Surrogate-model predictions

1. wurtzite AlN (P63mc), Fe on Al's site next to Ge on Al's site: ML-HSE06 E_B (neutral) 2.46 eV
2. A-type La2O3, Li on La's site next to interstitial F: ML-predicted HSE06 pair binding energy (Li_La(-2) + F_i(-1) → Li_La–F_i(-3)) 0.14 eV
3. cubic In2O3, Li interstitial next to one Li atom in place of a host In atom: ML-predicted HSE06 stabilization energy of the pair in Li_In(+1) + Li_i(+1) → Li_In–Li_i(+2) 0.28 eV
4. rock-salt MgO, Al on Mg's site next to C on Mg's site: surrogate HSE06 (remark: shallow levels aren't counted) transition level above valence band (0/-1) 5.15 eV
5. β-Si3N4, one Al atom in place of a host Si atom and a single Sn atom replacing Si side by side: surrogate HSE06 binding energy (positive if they attract) (Al_Si(-1) + Sn_Si(0) → Al_Si–Sn_Si(-1)) -0.09 eV
6. wurtzite ZnO, nearest-neighbor pair of interstitial N and N replacing an O atom: ML-estimated HSE06 (remark: shallow levels aren't counted) position of the +3/+2 level above the VBM 0.24 eV
7. ZnSe, F atom at an interstitial site [+1], zinc-blende: ML-estimated HSE06 diffusion barrier 1.53 eV
8. α-quartz SiO2, complex of Mg at a site normally held by Si and K substituting for Si at nearest-neighbour separation: ML-predicted HSE06 (remark: shallow levels aren't counted) transition level above valence band (-3/-5) 5.32 eV
9. zinc-blende CdTe, nearest-neighbor pair of a V_Cd vacancy and La at a Cd site: estimated HSE06 (remark: shallow levels aren't counted) transition level above valence band (+1/-1) 0.36 eV
10. 4H-SiC, Se on Si's site next to interstitial C: estimated HSE06 binding energy, neutral complex from neutral partners 2.89 eV
11. HfO2 (Pca21), missing oxygen atom paired with an extra, interstitial beryllium atom: ML-estimated HSE06 fixed-charge binding energy (q = +4) -0.43 eV
12. YOF, Ru interstitial [0], rhombohedral: ML-r2SCAN long-range migration barrier 1.94 eV